Predictions of a model fitted to DFT for possibly hypothetical materials (not simulated directly):

ML-r2SCAN shifted to the HSE06 gap run on Ca₃Ga₄O₉ (space group R3, #146) finished: ordinary refractive index at 589 nm = 1.76
ML-r2SCAN+U run on CdMgO₃Zn (space group Pm, #6), T = 300 K finished: frequency at 50% cumulative lattice thermal conductivity = 54.0 1/cm
ML-r2SCAN+U run on CdV2O6 (space group P-31m) finished: hole effective mass m_h* in the (001) plane = 2.00 m₀
ML-r2SCAN+U run on Co₂Cs₃F₇ (space group C2, #5) finished: total magnon bandwidth W_mag = 16.2 meV